Na2Sn(OH)6 homobilayer / ML-r2SCAN+rVV10 (remark: this method failed a lab check) / interfacial work of separation 0.434 J m-2
GeO5SiZn (space group Pnma, #62) / ML-DFT-r2SCAN / electron effective mass m* 0.39 m_0
InAlN (In content 25%)–AlN heterointerface, coherently strained to (0001)-oriented GaN / ML-HSE06+SOC (remark: this method failed a lab check) / conduction band lineup (AlN measured from In0.25Al0.75N) 1.34 eV
AuLaO3 (space group P21/c, #14), (100) slab / ML-r2SCAN+U / VBM depth below vacuum 5.29 eV
melt-quenched amorphous (MgO)0.43(SiO2)0.407(La2O3)0.163 / an ML model of a learned potential / density 4.04 g cm⁻³
LaPb2Sc3Zn10 (space group P-3m1, #164) / ML-DFT-r2SCAN / plasma energy 3.06 eV
BiLiS2 (space group Cmme, #67) / ML-DD-RSH-CAM with spin-orbit coupling / predicted Eg 1.15 eV
melt-quenched amorphous (Al2O3)0.22(HfO2)0.402(ZrO2)0.378 / ML-r2SCAN+rVV10 (remark: a learned potential made the glass) / E-modulus 147 GPa
amorphous Hf82Y15Si3 oxide / ML-r2SCAN with HSE06's shift (remark: a learned potential made the glass; this method failed a lab check) / predicted band gap energy by the Tauc method 5.52 eV
MgS/In0.6875Ga0.3125As0.125P0.875 on Ge(110) / ML-HSE06+SOC (remark: this method failed a lab check) / valence band lineup (MgS measured from In0.6875Ga0.3125As0.125P0.875) -2.30 eV
CaGaLiO3 (space group P21/c, #14) / ML-PBE0 (remark: without LO-TO splitting) / highest optical phonon frequency at Γ 755 cm⁻¹
amorphous SiO2/HfO2 with an oxide layer of 50% P and 50% U / ML-DFT-r2SCAN (remark: a learned potential made the glass; this method failed a lab check; the HfO2 is largely crystalline) / Vt shift -0.452 V
MnF2 (101)/CdSnAs2 (110) junction / ML-r2SCAN+rVV10 (remark: this method failed a lab check) / separation work 0.56 J m-2
Fe3Nd3O12Sc2 (space group Ia-3d, #230) / ML-r2SCAN+U+rVV10 / shear modulus 71 GPa
KF (100) on a Ba4Ta2O9 (0001) substrate / ML-r2SCAN+rVV10 with HSE06 band edges / valence band lineup (KF measured from Ba4Ta2O9) -2.96 eV
melt-quenched amorphous Al30C9N61 (at.%, 2.984 g/cc) / ML-r2SCAN+rVV10 (remark: a learned potential made the glass) / E-modulus 363 GPa